Neural-network predictions for materials that may not exist

When Sr₂Ni₄AlGe₃ (#115) is calculated with ML-r2SCAN meta-GGA, the real part of the relative permittivity at 633 nm is -7.

When ZrRuH (Cmcm) is calculated with ML-r2SCAN meta-GGA, the real part of the relative permittivity at 633 nm is 7.

We ran ML-r2SCAN meta-GGA on Y₂Hf₃Cu₂ (#160) and found that its real part of the relative permittivity at 633 nm is -1.

When Ba₂SiNiPd₇Pt₇ (#25) is calculated with ML-r2SCAN meta-GGA, the real part of the relative permittivity at 633 nm is -7.

When Y₂MgSi₄Al₃ (#115) is calculated with ML-r2SCAN meta-GGA, the real part of the relative permittivity at 633 nm is -3.

When Ba₃Rh₂Ag₃ (#63) is calculated with ML-r2SCAN meta-GGA, the real part of the relative permittivity at 633 nm is 1.

When BaSr₂MgZnBi₉ (#115) is calculated with ML-r2SCAN+rVV10, the real part of the relative permittivity at 633 nm is -6.

We ran ML-r2SCAN meta-GGA on Zr2Sc3Ga4PdRu (P63mc) and found that its real part of the relative permittivity at 633 nm is 4.

We ran ML-r2SCAN meta-GGA on TmFe₂Bi₂ (#139) and found that its real part of the relative permittivity at 633 nm is 2.

We ran ML-r2SCAN meta-GGA on Ti₄Ga₃Ge₂Mo (#25) and found that its real part of the relative permittivity at 633 nm is 5.

When Sc4Sn2C (I4/mmm) is calculated with ML-r2SCAN meta-GGA, the real part of the relative permittivity at 633 nm is 6.

We ran ML-r2SCAN meta-GGA on Ti₄TaMn₅ (#123) and found that its real part of the relative permittivity at 633 nm is 9.

We ran ML-r2SCAN meta-GGA on Zr₈AsP₃Te₃ (#166) and found that its real part of the relative permittivity at 633 nm is 1.

When Ce₂Ta₂C₃ (#12) is calculated with ML-r2SCAN meta-GGA, the real part of the relative permittivity at 633 nm is 2.

When AgGa3 (Pmm2) is calculated with ML-r2SCAN meta-GGA, the real part of the relative permittivity at 633 nm is -30.

We ran ML-r2SCAN meta-GGA on Mn₇In₈Pd₈Pt₈Rh (#76) and found that its real part of the relative permittivity at 633 nm is -3.